Machine-learning estimates, not calculations

cubic HfC (100)/orthorhombic BaH₂ (001)
functional: estimated r²SCAN+rVV10
remark: this method failed a lab check: work of separation
work of separation: 0.84 J/m²